Estimates, from a fitted model

Columns: ML-estimated band gap [electron-volts]; ML-estimated Debye temperature [K]; ML-estimated highest zone-center phonon frequency [cm⁻¹]
Ba3Ag2Ge2S8 is 2.72 240 410
CuTl3Nb2O12 is 2.17 310 830
Sr2NiO3 is 2.01 440 590
Cu3TiLiO4 is 2.20 380 750
LuMnO2.7Cl0.3 is 1.66 370 710
Pb0.98Ba0.02S is 0.46 190 69
Bi0.97Cu0.4Ag0.7Pt0.83Pd0.14S2.96 is 0.81 190 350
Nd2SrO4 is 4.87 380 560
Li0.28Ag1.72ZnTiS4 is 1.81 230 440
Sr3B2N4 is 3.49 350 1800
Cu3Zn3HfSeS7 is 1.54 290 370
Zn4SiS6 is 3.60 330 530
Li3As0.05P0.95 is 1.93 610 470
InTa2GdO8 is 4.70 400 820
B4InSbS9 is 2.40 240 920
Zr3Tb2K2O10 is 4.86 500 760